This thesis concerns Al5In3O12, which has an ML-estimated longitudinal sound velocity of 8.0 km/sec.